Estimates, from a fitted model

Nominal ML-estimated volume per atom of Rb3Mo2F9: 18.0 Å³

Nominal ML-estimated volume per atom of ZnSiGeO4: 12.9 Å³

Nominal ML-estimated volume per atom of Ni5Se4Cl2O12: 14.0 Å³

Nominal ML-estimated volume per atom of KEuGeSe4: 28 Å³

Nominal ML-estimated volume per atom of Co2Si4BH8N2O3: 9.2 Å³

Nominal ML-estimated volume per atom of Cd4SnS6: 23 Å³

Nominal ML-estimated volume per atom of HoHCrO5: 12.0 Å³

Nominal ML-estimated volume per atom of Ba2Ca2As2O: 25 Å³

Nominal ML-estimated volume per atom of Li2MgSi: 17.7 Å³

Nominal ML-estimated volume per atom of La3Bi0.9Sb0.1Si0.5O7: 16.2 Å³

Nominal ML-estimated volume per atom of VAsH5NO6: 10.3 Å³

Nominal ML-estimated volume per atom of ZnH22C16N2Cl6F2: 11.7 Å³